A fitted model's guesses for known or invented materials.

| compound | symmetry | case | functional | remark | result |
|---|---|---|---|---|---|
| orthorhombic BaIn2Se2Te2 | Cccm | (011) facet | ML-RPBE | - | adsorption energy of CO by RPBE -0.2 eV |
| rhombohedral RbLaS2(0001) with a trigonal ZrS2(0001) overlayer, lattice match 2 | - | - | ML-r²SCAN+rVV10 with HSE06 band edges | - | valence offset (film less substrate) -1.0 eV |
| Sr(111) deposited on TiSi-terminated Ti5Si3(10−11) | - | - | ML-r²SCAN+rVV10 | this method failed a lab check | work of separation 1.7 J/m² |
| single-layer SnSe2/VN(100) | - | - | ML-r²SCAN+rVV10 with HSE06 band edges | this method failed a lab check | electron barrier 0.0 eV |
| BaRa2Y4O9 | R-3 | - | ML-r2SCAN | without LO-TO splitting | highest zone-center phonon frequency 595 cm⁻¹ |
| ZrFe15P64 | C2 | P vacancy | ML-r²SCAN+rVV10 with HSE06 band edges | further charges may be stable | transition level above valence band (+1/0) 0.6 eV |
| Cu(001) on CaTiO3(001) (orthorhombic perovskite structure) | - | - | ML-r²SCAN+rVV10 with HSE06 band edges | - | electron barrier 0.2 eV |
| rhombohedral cesium sodium bismuth chloride | R-3m | - | ML-r²SCAN+rVV10 | - | bulk modulus 20 GPa |
| monoclinic AgAl3Ce9Sc3Y | C2 | - | ML-HSE06 | - | predicted band gap 0.0 eV |
| monoclinic AsBeSbSi | Cc | (33-1) facet | ML-r2SCAN | - | ionization potential 5.0 eV |
| TiZr gate on a-HfSiO4 | - | - | ML-r2SCAN | a learned potential made the glass; this method failed a lab check | effective work function 3.9 eV |
| interface between a-Mg0.8Ba0.2O and GaN | - | - | ML-r²SCAN with hybrid band edges | a learned potential made the glass; this method failed a lab check | electron barrier 1.2 eV |
| orthorhombic Al2BiO6Y | Pmn2_1 | - | ML-r2SCAN | without LO-TO splitting | highest zone-center phonon frequency 742 cm⁻¹ |
| tetragonal BaCs2O4 | I-42d | - | ML-r2SCAN | - | predicted band gap 2.8 eV |
| orthorhombic AgAlSeTe | I2_12_12_1 | - | ML-r²SCAN and r²SCAN+rVV10 | - | static dielectric constant 9 |
| ScTaO4 | P2/c | - | ML-r²SCANh | - | predicted band gap 5.6 eV |
| tetragonal CaPSn | P4/nmm | (110) facet | ML-r²SCAN+rVV10 | - | work function 3.9 eV |
| single-layer GaSe/PtTe2 | - | - | ML-r²SCAN+rVV10 with HSE06 band edges | this method failed a lab check | electron barrier 1.0 eV |
| AlAs1−xSbx (x = 0.1875)/Al0.0625Ga0.9375As0.6875P0.3125 heterostructure (substrate: GaAs(001)) | - | - | ML-HSE06 + spin-orbit coupling | this method failed a lab check | electron barrier from the first layer into the second 0.2 eV |
| melt-quenched amorphous Ge₁₄Se₁₁Te₇₅ | - | - | ML-r²SCAN+rVV10 | a learned potential made the glass | formation energy 0.1 eV/atom |
| tetragonal BiCu5Pd6 | P4/mmm | neutral Vac_Pd center, Pd-rich | ML-r2SCAN | - | formation energy 1.0 eV |
| hexagonal Al6N6Nb8VW | P6_322 | - | ML-r2SCAN | - | bulk modulus 210 GPa |
| monoclinic Al4NaO8Sc | Pm | (100) facet | ML-r²SCAN+U | - | surface energy 1.3 J/m² |
| non-crystalline Fe0.72P0.22B0.06 | - | - | ML-r2SCAN | a learned potential made the glass | density 6.9 g/cm³ |